Within ML-r2SCAN meta-GGA, Ba4SrAu (No. 11) is found to have a reflectance (550 nm) of 60 %.